## InGaO3 [P63/mmc], N_{O} center
ML-r²SCAN with HSE06 band edges results
remark: further charges may be stable
charge-state transition level (-/0) referenced to the VBM: 2.30 eV